Machine-learning estimates, not calculations

Q: What does ML-HSE give for a vanadium interstitial defect neighboring Ti incorporated on the Hf sublattice in monoclinic hafnium(IV) oxide [P21/c, no. 14] (remark: shallow levels aren't counted)?
A: The (1+/0) charge transition level above the VBM is 3.55 eV.

Q: What does ML-predicted HSE06 give for rhenium at a titanium site next to a hydrogen interstitial in rutile TiO2 (remark: shallow levels aren't counted)?
A: The thermodynamic +4/+3 level above the valence band is 2.05 eV.

Q: What does ML-HSE06 give for Na on Zr's site next to Ni on Zr's site in monoclinic ZrO2 [P21/c] (remark: shallow levels aren't counted)?
A: The transition level above valence band (-2/-3) is 1.86 eV.

Q: What does surrogate HSE06 give for the Ga_Cd-Ge_Cd pair in zinc-blende CdTe (remark: shallow levels aren't counted)?
A: The +3/+1 level, VBM-referenced is 0.58 eV.

Task: estimate the surrogate HSE06 result for the first-neighbour pair formed by the Cu_i defect and an empty Si lattice site in α-quartz SiO2 (remark: shallow levels aren't counted).
Answer: +1/0 ionization level above the VBM 2.57 eV

Task: estimate the surrogate HSE06 result for an extra C atom between lattice sites in the first coordination shell of an extra Cl atom between lattice sites in hexagonal La2O3 (remark: shallow levels aren't counted).
Answer: energy of the +3/+1 transition above the valence band top 2.98 eV

Task: estimate the ML-HSE06 result for substitutional zinc next to a vanadium interstitial in Si (remark: shallow levels aren't counted).
Answer: transition level above valence band (+1/0) 0.44 eV

Task: estimate the ML-estimated HSE06 result for Ge occupying one Al site directly beside the In_Al substitutional defect in θ-Al2O3 [C2/m] (remark: shallow levels aren't counted).
Answer: ε(+1/-1) referenced to the valence band edge 5.13 eV

Q: What does surrogate HSE06 give for the nearest-neighbour pair of Ti on the B sublattice and Al on the B sublattice in h-BN [P63/mmc] (remark: shallow levels aren't counted)?
A: The transition level above valence band (+1/0) is 2.87 eV.

Q: What does ML-estimated HSE06 give for a complex of Mg replacing a Ga atom and Ni in place of one Ga atom in wurtzite GaN (remark: shallow levels aren't counted)?
A: The -1/-2 charge-state transition energy above the VBM is 1.48 eV.

Q: What does ML-estimated HSE06 give for Si on the Ce sublattice adjacent to Ce on the O sublattice in ceria (CeO2) [Fm-3m] (remark: shallow levels aren't counted)?
A: The +1/0 charge-state transition energy above the VBM is 3.25 eV.

Q: What does estimated HSE06 give for Ta on the Al sublattice paired with the In_Al substitutional defect at nearest-neighbour distance in wurtzite AlN [P63mc] (remark: shallow levels aren't counted)?
A: The transition level above valence band (+1/0) is 4.31 eV.

Q: What does estimated HSE06 give for the first-neighbour pair formed by In at a site normally held by Ge and P occupying one O site in alpha-quartz GeO2 [P3121] (remark: shallow levels aren't counted)?
A: The ε(-1/-2) referenced to the valence band edge is 4.5 eV.

Q: What does ML-estimated HSE06 give for the F_i defect with Sn on the Mg sublattice as its nearest neighbour in rock-salt MgO (remark: shallow levels aren't counted)?
A: The +2/+1 level relative to the VBM is 0.14 eV.

Task: estimate the ML-HSE06 result for the Al_C-Mg_Si pair in 4H-SiC (remark: shallow levels aren't counted).
Answer: (+2/+1) level measured from the valence band maximum 0.38 eV

Q: What does ML-predicted HSE06 give for Li on Hf's site next to Lu on Zr's site in Hf0.5Zr0.5O2 in hafnia's polar orthorhombic form, with Hf and Zr in alternate (001) planes (remark: shallow levels aren't counted)?
A: The location of ε(-1/-2) above the valence band edge is 1.48 eV.